{"formula": "RaThSb2", "sg": "R-3m", "case": "diffusion of interstitial Th, ion charge: 3, path: the easiest", "xc": "ML-r²SCAN on a learned potential's paths", "activation barrier for hopping [eV]": 1.26}
{"formula": "Cu2MgGeSe4", "sg": "I-4", "case": "Se migration by the vacancy mechanism, charge: -2, path: the easiest", "xc": "ML-r²SCAN+rVV10 on a learned potential's paths", "activation barrier for hopping [eV]": 0.94}
{"formula": "Ra3SrTi4O12", "sg": "I4mm", "case": "Ra vacancy migration, ion charge: 2, path: the easiest", "xc": "ML-HSE06 on a learned potential's paths", "activation barrier for hopping [eV]": 4.19}
{"formula": "Ge5Nb2O12", "sg": "C2/m", "case": "Ge vacancy migration, ion charge: 3, path: the easiest", "xc": "ML-r²SCAN on a learned potential's paths", "activation barrier for hopping [eV]": 1.35}
{"formula": "Ba2ThZrO6", "sg": "C2/m", "case": "O migration by the vacancy mechanism, charge: -2, path: the easiest", "xc": "ML-r²SCAN on a learned potential's paths", "activation barrier for hopping [eV]": 0.50}
{"formula": "MgMn4Sn6", "sg": "I-42m", "case": "diffusion of interstitial Mg, path: the easiest", "xc": "ML-r²SCAN on a learned potential's paths", "activation barrier for hopping [eV]": 0.49}
{"formula": "YP5O14 (yttrium pentaphosphate)", "sg": "C2/c", "case": "Y vacancy migration, ion charge: 1, path: the easiest", "xc": "ML-r²SCAN on a learned potential's paths", "activation barrier for hopping [eV]": 2.88}
{"formula": "MgZnS2", "sg": "P-4m2", "case": "diffusion of interstitial S, path: the easiest", "xc": "ML-HSE06 on a learned potential's paths", "activation barrier for hopping [eV]": 0.57}
{"formula": "Ra5SrO6", "sg": "C2/m", "case": "O vacancy migration, ion charge: -2, path: the easiest", "xc": "ML-r²SCAN on a learned potential's paths", "activation barrier for hopping [eV]": 0.81}
{"formula": "CdP2 (cadmium diphosphide)", "sg": "P21/c", "case": "Cd vacancy migration, ion charge: 2, path: the easiest", "xc": "ML-r²SCAN on a learned potential's paths", "activation barrier for hopping [eV]": 0.88}
{"formula": "In3CuN", "sg": "Pm-3m", "case": "diffusion of interstitial Cu, path: the easiest", "xc": "ML-r²SCAN on a learned potential's paths", "activation barrier for hopping [eV]": 0.60}
{"formula": "NaCu2PSe4", "sg": "I-42m", "case": "P vacancy migration, ion charge: 1, path: the easiest", "xc": "ML-r²SCAN on a learned potential's paths", "activation barrier for hopping [eV]": 1.03}
{"formula": "BaY2O4 (barium yttrium oxide)", "sg": "Pnma", "case": "diffusion of interstitial O, ion charge: -2, path: the easiest", "xc": "ML-r²SCAN on a learned potential's paths", "activation barrier for hopping [eV]": 0.67}
{"formula": "Eu4OI6", "sg": "P63mc", "case": "Eu migration by the vacancy mechanism, charge: 2, path: the easiest", "xc": "ML-r²SCAN+rVV10 on a learned potential's paths", "activation barrier for hopping [eV]": 1.79}
{"formula": "Sc2InB3", "sg": "P-3m1", "case": "diffusion of interstitial In, path: the easiest", "xc": "ML-r²SCAN on a learned potential's paths", "activation barrier for hopping [eV]": 0.24}
{"formula": "Ca3Ge2P4", "sg": "P21/c", "case": "Ca vacancy migration, ion charge: 2, path: the easiest", "xc": "ML-r²SCAN on a learned potential's paths", "activation barrier for hopping [eV]": 1.23}
{"formula": "SiB2", "sg": "P6/mmm", "case": "B vacancy migration, path: the easiest", "xc": "ML-r²SCAN on a learned potential's paths", "activation barrier for hopping [eV]": 1.46}
{"formula": "Zr2TaS6", "sg": "C2/m", "case": "diffusion of interstitial S, path: the easiest", "xc": "ML-r²SCAN+rVV10 on a learned potential's paths", "activation barrier for hopping [eV]": 0.62}
{"formula": "In2Te5O13", "sg": "P-1", "case": "O migration by the interstitial mechanism, charge: 1, path: the easiest", "xc": "ML-r²SCAN on a learned potential's paths", "activation barrier for hopping [eV]": 1.01}
{"formula": "Ca2Sn9Pb4S24", "sg": "C2/m", "case": "Ca migration by the interstitial mechanism, charge: 2, path: the easiest", "xc": "ML-r²SCAN on a learned potential's paths", "activation barrier for hopping [eV]": 1.16}
{"formula": "Ga4B12AsP2N3", "sg": "P1", "case": "diffusion of interstitial Ga, ion charge: 3, path: the easiest", "xc": "ML-HSE06 on a learned potential's paths", "activation barrier for hopping [eV]": 0.70}
{"formula": "ZnIn2Se4", "sg": "P-42m", "case": "Se migration by the interstitial mechanism, path: the easiest", "xc": "ML-HSE06 on a learned potential's paths", "activation barrier for hopping [eV]": 0.52}
{"formula": "ZrZn3", "sg": "P63/mmc", "case": "Zn migration by the interstitial mechanism, path: the easiest", "xc": "ML-r²SCAN on a learned potential's paths", "activation barrier for hopping [eV]": 0.07}
{"formula": "Ac3YO6", "sg": "R-3", "case": "diffusion of interstitial Ac, ion charge: 3, path: the easiest", "xc": "ML-r²SCAN on a learned potential's paths", "activation barrier for hopping [eV]": 1.18}
{"formula": "Eu3Gd(PO4)4", "sg": "Cm", "case": "O migration by the vacancy mechanism, charge: -2, path: the easiest", "xc": "ML-r²SCAN on a learned potential's paths", "activation barrier for hopping [eV]": 0.62}
{"formula": "perovskite gadolinium orthogallate", "case": "O vacancy migration, ion charge: -2, path: the easiest", "xc": "ML-r²SCAN on a learned potential's paths", "activation barrier for hopping [eV]": 0.49}
{"formula": "Ag2BeSiTe4", "sg": "I-42m", "case": "Ag vacancy migration, ion charge: 1, path: the easiest", "xc": "ML-HSE06 on a learned potential's paths", "activation barrier for hopping [eV]": 0.51}
{"formula": "C14H19BO4", "sg": "P21", "case": "H vacancy migration, ion charge: 2, path: the easiest", "xc": "ML-HSE06 on a learned potential's paths", "activation barrier for hopping [eV]": 0.67}
{"formula": "CrSnF7", "sg": "P21", "case": "Sn migration by the interstitial mechanism, charge: 2, path: the easiest", "xc": "ML-r²SCAN on a learned potential's paths", "activation barrier for hopping [eV]": 1.18}
{"formula": "Au3Ge", "sg": "Pmmn", "case": "Au migration by the interstitial mechanism, path: the easiest", "xc": "ML-r²SCAN on a learned potential's paths", "activation barrier for hopping [eV]": 0.07}
{"formula": "Sr3CoTa2O9", "sg": "P-3m1", "case": "diffusion of interstitial Co, ion charge: 2, path: the easiest", "xc": "ML-r²SCAN+U on a learned potential's paths", "activation barrier for hopping [eV]": 1.28}
{"formula": "RbUO2(CO3)3", "sg": "C2/c", "case": "Rb vacancy migration, ion charge: 1, path: the easiest", "xc": "ML-r²SCAN on a learned potential's paths", "activation barrier for hopping [eV]": 1.14}